| Crystal | Symmetry | Case | Functional | E_vac − EF [eV] |
|---|---|---|---|---|
| HgAuAg | Ama2 | (100) surface plane | ML-r²SCAN | 4.50 |
| SnZn3Ir4 | Pmmm | (100) surface plane | ML-r2SCAN+rVV10 | 4.98 |
| Ag4Al | P213 | (210) surface | ML-r²SCAN | 4.40 |
| Co2NbSc2 | Immm | (211) surface plane | ML-GGA-PBEsol | 3.77 |